Machine-learning estimates, not calculations

Crystal & Symmetry & Case & Method & Migration barrier [eV] \\
\hline
hexagonal ZnO & P6$_{3}$mc, no. 186 & B$_{i}$ migration, wurtzite, +1 charge state & surrogate DFT-r2SCAN & 1.08 \\
cubic AlAs & F-43m, no. 216 & vacancy-assisted diffusion of substitutional boron on aluminum sites, zinc-blende, -3 charge state & ML-estimated DFT-r2SCAN & 2.12 \\
cubic ZnSe & F-43m, no. 216 & Hf$_{i}$ migration, zinc-blende, +2 charge state & surrogate DFT-r2SCAN & 1.33 \\
cubic BN & F-43m, no. 216 & vacancy-assisted diffusion of substitutional lithium on boron sites, zinc-blende, -5 charge state & ML-estimated DFT-r2SCAN & 3.01 \\
cubic MgO & Fm-3m, no. 225 & Cu$_{i}$ migration, rock-salt, -1 charge state & ML-estimated DFT-HSE06 & 0.75 \\
orthorhombic HfO$_{2}$ & Pca2$_{1}$, no. 29 & Fe$_{i}$ migration, polar orthorhombic, neutral & ML-DFT-r2SCAN & 1.55 \\
LaAlO3 & R-3c & Se migration by the interstitial mechanism, rhombohedral, charge +1 & ML-estimated DFT-HSE06 & 1.54 \\
GaAs & F-43m & Mn migration by the interstitial mechanism, zinc-blende, charge +3 & surrogate DFT-r2SCAN & 0.96 \\
trigonal GeO$_{2}$ & P3$_{1}$21, no. 152 & Co$_{i}$ migration, α-quartz, +1 charge state & estimated DFT-HSE06 & 0.28 \\
rhombohedral LiTaO$_{3}$ & R3c, no. 161 & Si$_{i}$ migration, rhombohedral, neutral & ML-DFT-r2SCAN & 1.06 \\
cubic ZnTe & F-43m, no. 216 & Lu$_{i}$ migration, zinc-blende, +3 charge state & ML-predicted DFT-r2SCAN & 1.3 \\